ML estimates for known or invented materials (not calculations)

We ran ML-DFT (r2SCAN) on tetragonal ScAgAu2 (P4/mmm) and found that its formation energy is -0.54 eV/atom. When tetragonal Er4WN4 (P4/nmm) is calculated with ML-DFT (r2SCAN), the formation energy is -1.68 eV/atom.